Predictions of a model fitted to DFT for real and hypothetical materials

| compound | theory | remark | predicted band gap (tail states included) [eV] |
|---|---|---|---|
| non-crystalline Si29.6Sr5.6O64.8 | ML-HSE | a learned potential made the glass | 5.47 |